Approximate values: calculated results with some random noise added.

Going by approximate HSE06 hybrid DFT, the migration barrier (within the (1 0 0) plane) for oxygen-vacancy-assisted migration of oxygen-site fluorine in monoclinic hafnium oxide (P2<sub>1</sub>/c, monoclinic, 3+ charge state) (remark: The guest and the vacancy have formal charges of one sign, so they may repel, and be kept together only by the definition) should be about 1.4 eV.
Note that the approximate HSE06 hybrid DFT migration barrier (within the (0 0 1) plane) for B<sub>i</sub> migration in bulk 2H-tungsten diselenide (P6<sub>3</sub>/mmc, hexagonal, 1- charge state) is 1.90 eV.
Question: For Zn<sub>i</sub> migration in germanium (Ge) (neutral charge state) (remark: At the lowest form or the saddle a carrier is only weakly bound, and spreads over much of the supercell), what is the migration barrier (in all three dimensions) in approximate r2SCAN meta-GGA? Answer: 1.0 eV.
In the case of Si<sub>i</sub> migration in gallium arsenide (GaAs) (2+ charge state), the migration barrier (in all three dimensions) from approximate r2SCAN meta-GGA is about 1.4 eV.
For carbon-vacancy-assisted migration of carbon-site indium in diamond-cubic carbon (Fd-3m, cubic, 2- charge state, unpaired electrons: 1) (remark: r2SCAN's barrier changed by -0.86 eV from the smaller supercell to the larger, so it may not be converged in the cell's size), we find the approximate HSE06 hybrid DFT migration barrier (in all three dimensions) to be 9.84 eV.
Our approximate HSE06 hybrid DFT estimate of the migration barrier (in all three dimensions) for Au migration by the interstitial mechanism in Al2O3 (R-3c, corundum, charge +1) is about 1.07 eV.
The approximate HSE06 hybrid DFT number for the migration barrier (in all three dimensions) of oxygen-vacancy-assisted migration of oxygen-site sulfur in anatase titanium dioxide (I4<sub>1</sub>/amd, tetragonal, 2+ charge state) is about 2.00 eV.
Q: What is the approximate HSE06 hybrid DFT migration barrier (within the (1 0 0) plane) for oxygen-vacancy-assisted migration of oxygen-site nitrogen in monoclinic zirconia (P2<sub>1</sub>/c, monoclinic, 1+ charge state)? A: 1.8 eV.
In approximate HSE06 hybrid DFT, the migration barrier (in all three dimensions) associated with Ga<sub>i</sub> migration in bixbyite indium oxide (Ia-3, cubic, 3+ charge state) is 1.02 eV.
The approximate r2SCAN meta-GGA value of the migration barrier (along [0 1 0]) for Sn migration by the interstitial mechanism in InGaZnO4 (P2/m, ordered crystalline, charge +2) (remark: r2SCAN's barrier changed by -0.48 eV from the smaller supercell to the larger, so it may not be converged in the cell's size; In r2SCAN a form with the displaced host atom further from the guest, or the host further rearranged, lies up to 0.3 eV below the lowest compact form) is about 1.27 eV.
